# Learned estimates of DFT results for real and hypothetical materials (not calculations)

With ML-HSE06, we obtain for LiCl·2H₂O in P2₁/c a predicted bandgap energy of 6.93 eV.